Predictions of a model fitted to DFT for real and hypothetical materials

With ML-r²SCAN+rVV10, we obtain for ClF$_5$Na$_2$Tc (space group C2/m) an effective mass of a hole (m*$_h$) of 16 m₀.
Calculations on amorphous W80Mo20 oxide with ML-DFT-r2SCAN (remark: a learned potential made the glass) yield an ε$_s$ of 12.
With ML-DFT-r2SCAN, we obtain for a (10-14)-oriented surface of Ga$_2$HfMgO$_6$ (space group R-3) a surface energy of 1.2 J/m².
With ML-DFT-HSE06, we obtain for Eu$_2$NbPrS$_6$ (space group P2$_1$/c) an E$_f$ of -1.9 eV atom⁻¹.
Calculations on an oxygen vacancy ($\mathrm{V_{O}}$) in GaInO$_7$Sn$_2$ (space group Fd-3m) (growth conditions giving the lowest defect formation energy) with ML-r²SCAN with HSE06 band edges (remark: further charges may be stable) yield a formation energy for E$_F$ in the middle of the band gap of -1.5 eV.
With ML-DFT-r2SCAN, we obtain for Al$_3$CuO$_6$ (space group Cmmm) a lattice contribution to the thermal conductivity at 300 K (directional average, single isotope per element, r2SCAN + BTE) of 21 W/mK.
Calculations on GaAs0.125Sb0.875/In0.5625Al0.4375As on GaSb(001) with ML-HSE06+SOC (remark: this method failed a lab check) yield a band offset VBM(first layer) − VBM(second layer) of 0.6 eV.
Calculations on Fe2WO6 (space group P42/mnm) (at 300 K) with ML-DFT-r2SCAN yield a κ$_L$ (isotopically pure) of 7 W/mK.
With ML-r²SCAN+D4, we obtain for ClNbS (space group C2/m) a K$_0$ of 38 GPa.
With ML-r²SCAN+rVV10, we obtain for Y and S on each other's sites in S$_9$Y$_8$ (space group R-3m) (charge: 0) a ΔE for site exchange of a nearby atom pair of 7.7 eV.
With ML-DFT-HSE06, we obtain for amorphous Ge41Sb17As9Te33 (remark: a learned potential made the glass) an estimated bandgap without tail states of 1.2 eV.
With ML-DFT-r2SCAN, we obtain for B$_3$LaO$_6$ (space group P1) (remark: without LO-TO splitting) a highest-frequency Γ mode without LO–TO splitting of 1449 cm^-1.